Values estimated by a neural network for possibly hypothetical materials (not first-principles results):

glassy Te0.5Hf0.32Ga0.18 | ML-r2SCAN with HSE06's shift (remark: a learned potential made the glass; this method failed a lab check) | predicted Tauc gap 1.58 eV
Zn2CdBa2Se5 (Imm2, No. 44), at 300 K | ML-r2SCAN+rVV10 | isotopically pure lattice thermal conductivity 1.20 W/(m K)
Lu2CO (Cmcm), (150) surface | ML-r²SCAN | work function 2.80 eV
Ru2TiLa6N9 (Immm, No. 71), (001) surface | ML-r²SCAN | work function 2.02 eV
Pd5Sn3In3La5 (Pnma, No. 62), neutral La vacancy, La-rich | ML-r²SCAN | formation energy 3.25 eV
SnHgAg2Te4 (I-42m, No. 121) | ML-HSE06+D3 | formation energy -0.15 eV per atom
Nb5O8 (P63/mmc, No. 194) | ML-r2SCAN+rVV10 | bulk modulus 190 GPa
glassy S0.68Si0.13Ge0.12As0.07 | an ML model of a learned potential | density 2.09 g/cm³